Estimated by a model fitted to DFT

Sr(001) on PtSi(011) (MnP structure) by estimated r2SCAN+rVV10 (remark: this method has passed no lab check, and failed one on pairs that react) => interfacial cleavage energy 2.19 J m⁻²
Pbcn V2C(110) on Pm-3m Sr3BiN(110) by estimated r2SCAN+rVV10 (remark: this method failed a lab check: work of separation) => work of separation (WoS) 2.65 J m⁻²